Bi3 La1 O9 [P-31m, trigonal] by ML-r2SCAN+rVV10 → bulk modulus 106 GPa
niobium diphosphide (NbP2) [Fmm2, orthorhombic] by ML-r2SCAN+rVV10 → estimated band gap 0.0 eV
As2 Li1 Na1 Zn2 [I-42d, tetragonal] by ML-DFT (r2SCAN) (remark: without LO-TO splitting) → highest zone-center phonon 324 cm-1
Bi2 O9 Sr3 Te1 [P-3c1, trigonal] by ML-DFT (r2SCAN) → electron effective mass 0.8 m_e
As2 O11 Ti4 [C2/c, monoclinic] by ML-r2SCAN and HSE06 → electronic permittivity 4.9
antimony trioxide (Sb2O3) [P21/m, monoclinic] by ML-DFT (r2SCAN) → bulk modulus 18 GPa
Ca3Co/amorphous ZrO2 interface by ML-DFT (r2SCAN) (remark: a learned potential made the glass) → unrelaxed work of separation 3.2 J/m²
I4/mmm TiAl3(101) on I41/amd CaCrO4(100) by ML-r2SCAN+rVV10 (remark: this method failed a lab check) → work of separation 2.3 J/m²
(001) Os1 Rh1 S2 Sb1 Te1 surface [P21, monoclinic] by ML-r2SCAN+rVV10 → ionization potential 5.0 eV
LaCd(110) on BaSe(100) by ML-r2SCAN+rVV10 with HSE06 band edges (remark: this method failed a lab check) → electron barrier 0.2 eV
Pd3B on InGaP2(001) by ML-r2SCAN with HSE06 band edges (remark: this method failed a lab check) → electron barrier 0.9 eV
P63mc InN(11-20) on F-43m ZnTe(110) by ML-r2SCAN+rVV10 (remark: this method failed a lab check) → work of separation 0.8 J/m²
Dy3NS3 [Pnma] by ML-DFT (r2SCAN) → mean linear thermal expansion at 300 K 10 ppm/K
amorphous Ge12Se51S37 by ML-r2SCAN+rVV10 (remark: a learned potential made the glass) → Young's modulus 11 GPa
Bi1 Fe2 O4 [Cmcm, orthorhombic] by ML-r2SCAN+rVV10 → plasma frequency 1.7 eV
F1 H1 S1 Si1 [P-1, triclinic] by ML-r2SCAN+rVV10 → shear modulus 7 GPa
TiCdCu4GeS3O4 [P-1] by ML-r2SCAN+rVV10 → bulk modulus 72 GPa
gold (Au) [Fm-3m, cubic], Ti at infinite dilution by ML-DFT (r2SCAN) → heat of solution from its element -1.2 eV
largely disordered Bi3W/amorphous ZrO2 interface, interfacial oxygen 2 nm⁻² by ML-DFT (r2SCAN) (remark: a learned potential made the glass) → unrelaxed work of separation 1.3 J/m²
largely disordered BeZn on amorphous ZrO2 by ML-DFT (r2SCAN) (remark: a learned potential made the glass) → unrelaxed work of separation 2.6 J/m²
interface of β-Ga0.75Al1.25O3 with β-Ga0.5Al1.5O3, (−201) orientation, at the in-plane lattice constant of β-Al0.75Ga1.25O3 by an ML model of a dielectric-dependent hybrid + spin-orbit coupling (remark: this method failed a lab check) → hole barrier from the first layer into the second 0.1 eV
Bi2O3 [Pbcn], O vacancy by ML-r2SCAN with HSE06 band edges (remark: further charges may be stable) → transition level above valence band (+1/0) 2.4 eV
bismuth niobate (BiNbO4) [I41/amd, tetragonal] by ML-hybrid DFT (HSE06) → static dielectric constant 48
monolayer phosphorene in contact with TaN(100) by ML-r2SCAN+rVV10 → unrelaxed work of separation 3.0 J/m²
H4 Mg2 Ru1 [Cmcm, orthorhombic] by ML-DFT (r2SCAN) → electron effective mass 0.7 m_e
Mg1 Rb2 Te2 [Ibam, orthorhombic] by ML-DFT (r2SCAN) → bulk modulus 16 GPa
interface of β-In0.5Al1.5O3 with β-Ga1.75In0.25O3, (010) orientation, at the in-plane lattice constant of β-Ga2O3 by an ML model of a dielectric-dependent hybrid + spin-orbit coupling (remark: this method failed a lab check) → electron barrier from the first layer into the second -1.0 eV
glassy 85.7SiO2–14.3Ta2O5 (mol%) by ML-r2SCAN+rVV10 (remark: a learned potential made the glass) → density 3.6 g/cm³
monolayer BiOI on Sn(101) by ML-r2SCAN+rVV10 with HSE06 band edges (remark: this method failed a lab check) → electron barrier -0.4 eV
Ca3HgMo4O16 [P-4] by ML-r2SCAN+rVV10 → electron effective mass 2.0 m_e
NaAc3Se4 [Pm-3m] by ML-r2SCAN+rVV10 → shear modulus 31 GPa
Al2 Ge2 O7 [C2/c, monoclinic], As(Ge) by ML-hybrid DFT (HSE06) (remark: further charges may be stable) → transition level above valence band (+1/0) 3.9 eV